Estimates from a network trained on simulations for materials that may not exist (not first-principles results).

| Compound | Space group | Theory | Energy offset of the next same-spin conduction band [eV] |
|---|---|---|---|
| Ni3B7O13I | F-43c | ML-r2SCAN+U | 0.00 |